Machine-learning estimates, not calculations

| Formula | Method | Remark | Ideal work of separation [J m-2] |
|---|---|---|---|
| R3̄ Mo₃Te₄(101̄1) deposited on Pm3̄m AuZn(100) | estimated r2SCAN+rVV10 | - | 1.39 |
| P6₃/mmc Pr(0001) deposited on I4₁md NbP(103) | estimated r2SCAN+rVV10 | - | 2.88 |
| Ccce AuSn₄(001) deposited on F4̄3m NiMnSb(110) | estimated r2SCAN+rVV10 | - | 1.5 |
| Pbcn W₂C(101) deposited on Pm3̄m HfRu(110) | estimated r2SCAN+rVV10 | - | 4.34 |
| P4₁2₁2 TeO₂(101) deposited on I4̄2d SiO₂(101) | estimated r2SCAN+rVV10 | - | 2.24 |
| P6/mmm NbAu₂(101̄0) deposited on Pm3̄m TbZn(100) | estimated r2SCAN+rVV10 | - | 3.68 |
| Pm3̄m BaSnO₃(100) deposited on Fm3̄m PbS(110) | estimated r2SCAN+rVV10 | - | 1.12 |
| I4/mcm Pt₃Ge(101) deposited on Ibam SiSe₂(100) | estimated r2SCAN+rVV10 | this method failed a lab check: work of separation | 0.62 |
| Cmcm YGe3(010) on Pm-3m FeNi3(100) | estimated r2SCAN+rVV10 | - | 4.07 |
| Cmcm SrSn(001) on P43212 Y2Ge2O7(001) | estimated r2SCAN+rVV10 | this method failed a lab check: work of separation | 0.76 |
| R3m NiS(022̄1) deposited on C2/c BiVO₄(111̄) | estimated r2SCAN+rVV10 | this method failed a lab check: work of separation | 0.47 |
| Fm3̄m Pb(100) deposited on R3̄m MgCN₂(011̄2) | estimated r2SCAN+rVV10 | this method failed a lab check: work of separation | 0.34 |
| R3̄c GaF₃(112̄0) deposited on P6₃/mmc MoTe₂(0001) | estimated r2SCAN+rVV10 | - | 0.33 |
| Fm3̄m Co₂FeAl(100) deposited on I4̄m2 KGa₃(112) | estimated r2SCAN+rVV10 | this method failed a lab check: work of separation | 2.91 |
| Pm-3m YbHg(110) on Fm-3m PbSe(110) | estimated r2SCAN+rVV10 | this method failed a lab check: work of separation | 1.42 |
| C2/m Nb₆C₅(111̄) deposited on P2₁/m V₂O₅(001) | estimated r2SCAN+rVV10 | this method failed a lab check: work of separation | 2.96 |